All results below come from a machine-learned surrogate that estimates what the named method would give; none is a calculation or measurement. Some random noise has been added.

With exchange and correlation described by surrogate r2SCAN, the dopant segregation energy for the Mo interstitial at the Si(110) face beneath a layer of Er (remark: an idealized interface) is -2.78 eV.
The short answer is that the surrogate r2SCAN dopant segregation energy (positive if the dopant prefers the semiconductor interior to every interface site) for substitutional Mg at the interface between ErSi and Si(110) (remark: an idealized interface) is -2.43 eV.
If surrogate r2SCAN is used for the Er/SiGe(001) interface with Au at an interstitial site (remark: an idealized interface), the resulting segregation energy (dopant energy at the best interface site minus that inside the semiconductor) is about -3.19 eV.
For the C_i defect at an interface site in the Ru (hcp)/Si(110) stack (remark: an idealized interface), we find the surrogate r2SCAN best-site segregation energy (interface minus semiconductor interior) to be -2.66 eV.
[surrogate r2SCAN] The best-site segregation energy for the PtGa2/Ge(111) heterointerface hosting a substitutional Zn atom (remark: an idealized interface) is -0.7 eV.
Q: What is the surrogate r2SCAN interfacial segregation energy (energy at the preferred interface site, taking the semiconductor interior as zero) for B at an interstitial site at the interface between Sb and SiGe(001) (remark: an idealized interface)? A: -3.2 eV.
If surrogate r2SCAN is used for Zn occupying one Si site in the interfacial region of amorphous Ga2O3/Si3Ge(001) (remark: an idealized interface; a learned potential made the glass), the resulting segregation energy (dopant energy at the best interface site minus that inside the semiconductor) is -1.05 eV.
Estimated bulk-to-interface transfer energy (dopant energy at the best interface site minus that in the semiconductor) for the Cr interstitial at the La/Si(110) interface (remark: an idealized interface) (surrogate r2SCAN): -1.86 eV.
The surrogate r2SCAN number for the segregation energy (minimum dopant energy over interface sites minus its energy within the semiconductor) of an extra Nb atom between lattice sites at the interface of Pd2Ga on Si(110) (remark: an idealized interface) is -2.46 eV.
With the surrogate r2SCAN functional, the segregation energy (dopant energy at the best interface site minus that inside the semiconductor) for an interface between Sb and Ge(110) containing a single Cl interstitial (remark: an idealized interface) works out to -3.69 eV.
The predicted best-site segregation energy for the Nb3Ge/Ge(110) heterointerface hosting one As atom in place of a host Ge atom (remark: an idealized interface), using surrogate r2SCAN, is -1.8 eV.
For an interstitial Cr atom at the plane of contact between MoN (rock salt) and Si(110) (remark: an idealized interface), the best-site segregation energy at the surrogate r2SCAN level of theory is about -1.3 eV.
In the surrogate r2SCAN description of substitutional Ga on the Si site at the interface of Ca5Ge3 (relaxed from COD 1525750) on Si(001) (remark: an idealized interface), the energy of segregation (dopant at the optimal interface site minus dopant in the semiconductor) is about -0.9 eV.
